Surrogate-model predictions (not simulated directly)

ML-HSE06 + spin-orbit coupling gives the In0.125Al0.4375Ga0.4375N/ZnO interface grown on GaN(0001) (remark: this method failed a lab check) a VBM of In0.125Al0.4375Ga0.4375N relative to ZnO of -0.2 eV. ML-r2SCAN+rVV10 gives NaPd(C2O4)F·H2O (P-1) an electron effective mass m* of 10 m_0. ML-DFT-r2SCAN gives amorphous selenium-sulfur (28 at.% Se and 72 at.% S) (remark: a learned potential made the glass) a low-frequency dielectric constant of 5.4. ML-RPBE predicts that a (0001)-oriented surface of Mn3Nb2Si (P63/mmc) has an E_ad of H using RPBE of -0.7 eV. ML-r2SCAN+rVV10 with HSE06 band edges predicts that cubic SrTiO3(100) with a cubic MgAl2O4(110) overlayer has a VBM of MgAl2O4 relative to SrTiO3 of -0.8 eV. ML-DFT-r2SCAN predicts that KScSe2O6 (Pnma) has an electron effective mass m* of 3 m_0. ML-DFT-r2SCAN gives SnInP14 (Pnma) a compression modulus of 25 GPa. ML-r2SCAN+rVV10 with HSE06 band edges predicts that fcc Cu(111) on a tetragonal BaO2(001) substrate, lattice match 2 (remark: this method failed a lab check) has a Φ_Bn of 2.5 eV. ML-DFT-r2SCAN predicts that Ni3V9Ti4Ta2 (P63/mmc) has a plasma frequency ω_p of 1.9 eV. an ML model of the study of adsorption in HSE06+D4 (starting from r2SCAN's structures) predicts that a (100)-oriented surface of Ir2Fe (Cmcm) has a H2O adsorption energy (HSE06+D4) of -0.7 eV. ML-DFT-r2SCAN gives BVO4 (P63mc) a hole mass of 2.6 m_0. ML-r2SCAN+rVV10 predicts that a (01-15)-oriented surface of ZnSi3Hg3Te4S3 (R3m) has a surface energy σ of 0.3 J/m2. ML-r2SCAN with hybrid band edges gives amorphous Ge0.7Zr0.3O2 on GaN (remark: a learned potential made the glass; this method failed a lab check) an electron barrier height of 1.4 eV. an ML model of a dielectric-dependent hybrid + spin-orbit coupling predicts that the LaScO3/CaSnO3 interface grown on PbTiO3(001) (remark: this method failed a lab check) has a VBM of LaScO3 relative to CaSnO3 of 0.9 eV. ML-DFT-r2SCAN predicts that dilute-limit Rh incorporation in Hf (hafnium) (P63/mmc) has a solution energy E_sol (elemental solute reference) of -0.2 eV. ML-DFT-r2SCAN gives Co4OsVGe2 (I41/amd) a G of 89 GPa.